Estimated by a model fitted to DFT

The nearest-neighbour pair of Sc occupying one Sn site and the V_O defect in rutile SnO2 was studied in ML-estimated HSE06, where its complex binding energy with E_F at mid-gap equals 1.23 eV.
The N_O substitutional defect and interstitial Ni on neighbouring sites in monoclinic ZrO2 in P21/c was studied in surrogate HSE06, where its binding energy (positive if they attract) (N_O(+4) + Ni_i(+2) → N_O–Ni_i(+6)) equals -1.04 eV.
Within ML-HSE06, one Y atom in place of a host Hf atom and Lu on the Hf sublattice on neighbouring sites in HfO2 in Pca21 is found to have a neutral complex dissociation energy of 0.72 eV.
Within estimated HSE06, a complex of a single Si atom replacing Ge and Zr occupying one Ge site at nearest-neighbour separation in α-quartz GeO2 is found to have a binding energy of the complex formed via Si_Ge(0) + Zr_Ge(+1) → Si_Ge–Zr_Ge(+1) of 0.25 eV.
Within ML-HSE06, the Mn-on-Sn substitution next to the Ga_O substitutional defect in tetragonal SnO is found to have a binding energy (attraction positive) for Ga_O(+1) + Mn_Sn(+1) → Ga_O–Mn_Sn(+2) of 1.29 eV.
Within surrogate HSE06, a nearest-neighbor pair of Ga on the Al site and an As atom occupying a N site in wurtzite AlN is found to have a binding energy of the complex formed via As_N(0) + Ga_Al(0) → As_N–Ga_Al(0) of 0.14 eV.
Zr on Sc's site next to interstitial Cl in bixbyite Sc2O3 was studied in ML-HSE06, where its binding energy, neutral complex from neutral partners equals 1.88 eV.
C on In's site next to N on O's site in bixbyite In2O3 in Ia-3 was studied in ML-estimated HSE06, where its E_B (neutral) equals 2.2 eV.
Ba on Ge's site next to a vacancy of Si in SiGe, ordered as zinc blende (the real alloy is random) was studied in estimated HSE06, where its energy gain upon Ba_Ge(+1) + v_Si(0) → Ba_Ge–v_Si(+1) equals 3.13 eV.
Within ML-predicted HSE06, Be on Ga's site next to C on P's site in zinc-blende GaP in F-43m is found to have a defect-pair binding energy for Be_Ga(-1) + C_P(-1) + h⁺ → Be_Ga–C_P(-1) of -0.46 eV.
A complex of an As_O substitution and a H atom at an interstitial site in α-Al2O3 in R-3c was studied in estimated HSE06, where its binding energy (positive if they attract) (As_O(+1) + H_i(+1) → As_O–H_i(+2)) equals 0.29 eV.
Within surrogate HSE06, a La_Ga substitution beside Be at a Ga site in monoclinic Ga2O3 is found to have a binding energy with the Fermi level at the host's own trapped hole's level of 0.77 eV.
Within ML-HSE06, In substituting for W next to Ta occupying one W site in 2H-WSe2 is found to have a binding energy (positive if they attract) (between neutral defects) of 0.26 eV.
Within ML-HSE06, an interstitial Li atom adjacent to an interstitial vanadium atom in cuprite Cu2O is found to have a binding energy (positive if they attract) (Li_i(+1) + vanadium_i(+1) → Li_i–vanadium_i(+2)) of -0.19 eV.
Within ML-predicted HSE06, substitutional Ag on the Ga site with W at a site normally held by In as its nearest neighbour in InGaZnO4 in P2/m (an ordered alloy) is found to have a binding energy at E_F = the conduction band's bottom of 1 eV.
A single Ba atom replacing Mo with P substituting for S as its nearest neighbour in bulk 2H-MoS2 was studied in estimated HSE06, where its binding energy associated with Ba_Mo(0) + P_S(-1) + h⁺ → Ba_Mo–P_S(0) equals 1.15 eV.
Within ML-predicted HSE06, interstitial Cr next to interstitial Cu in diamond cubic Si is found to have a pair binding energy for a Fermi level at the conduction band's bottom of 0.66 eV.
Within surrogate HSE06, the Ta_Si substitutional defect as a nearest neighbour of O substituting for N in β-Si3N4 is found to have a stabilization energy of the pair in O_N(-3) + Ta_Si(-1) → O_N–Ta_Si(-4) of 1.35 eV.
Within ML-HSE06, silver in place of one silicon atom paired with phosphorus in place of one silicon atom in α-quartz SiO2 is found to have a complex binding energy with E_F at mid-gap of 2.76 eV.
Within ML-HSE06, C at a site normally held by N directly beside Si occupying one B site in BN in F-43m is found to have a binding energy (positive if they attract) (between neutral defects) of 5.78 eV.
Within surrogate HSE06, the first-neighbour pair formed by the B-on-Zr substitution and the O_Hf substitutional defect in HfZrO4 in Pc (an ordered alloy) is found to have an energy lowering upon pairing, B_Zr(-1) + O_Hf(0) → B_Zr–O_Hf(-1) of 0.99 eV.
Within ML-predicted HSE06, interstitial Cu next to interstitial K in C-type Y2O3 is found to have a binding energy of the +3 complex of -0.44 eV.
Within ML-predicted HSE06, a Na atom occupying a Ga site beside substitutional Mo on the Ga sublattice in zinc-blende GaAs is found to have a binding energy with pair and constituents neutral of 1.66 eV.
Mo at a site normally held by Zn directly beside Ca at a site normally held by Zn in wurtzite ZnO was studied in ML-predicted HSE06, where its defect-pair binding energy for Ca_Zn(0) + Mo_Zn(+3) → Ca_Zn–Mo_Zn(+3) equals 0.02 eV.